Estimates, from a fitted model

# ML-estimated electron effective mass [m₀]; ML-estimated Young's modulus [GPa]; ML-estimated volume per atom [Å³/atom]; ML-estimated formation enthalpy [eV per atom]; ML-estimated Debye temperature [kelvin]
Dy₁.₉₄Tb₀.₀₆O₃: 0.53 173 15.09 -3.87 386
Ba3Pb2Se7 (space group P21/c): 0.380 41.2 31.6 -1.31 168
P₄C₃: 1.25 23.5 18.62 0.45 257
GeO₀.₁Te₀.₉: 0.177 50 26.5 -0.26 208
LaScZn₂O₅: 0.58 156 12.82 -2.93 442
Sr3Zn9MoN10: 0.63 153 13.47 -0.46 420
BeCr₂S₄: 0.67 125 16.41 -1.00 440
InAuMn₂O₅: 1.21 143 11.92 -1.60 369
Mg₀.₉Cd₀.₁Se: 0.279 78 21.8 -1.43 315
SrYb2Se4 (space group Pnma): 1.84 69 26.5 -2.07 214
NaZn₃HgAs₃: 0.145 52 21.2 -0.27 206
Na₈Cd₃Sn₄Sb₁₀: 0.225 28.1 29.9 -0.29 170
dipotassium diselenide (KSe): 0.472 22.5 35.3 -1.10 188
Eu₀.₀₁TePb₀.₉₉: 0.055 60 33.3 -0.38 168
Ca1.45In0.9Y0.2Sn0.45O4: 0.389 161 13.00 -2.68 470
Rb2CuPtO4: 6.7 47.5 18.31 -1.18 212
KAlN₄O₁₂ (space group #12): 8.6 32.3 13.22 -0.88 322
Tb₄V(TeO)₄: 1.90 71 20.8 -2.54 221
In₂CuTe₄: 0.134 41.8 31.7 -0.35 176
In₅AgO₈: 0.228 137 13.26 -1.70 367
Mn₃CdGeAs₄: 0.55 70 21.7 -0.24 254
In₂HgO₄: 0.182 115 13.67 -1.51 296
As₂BaGe: 0.298 52 28.1 -0.68 214
K₃CdHg₃GeAs₅: 0.106 40.9 27.2 -0.31 173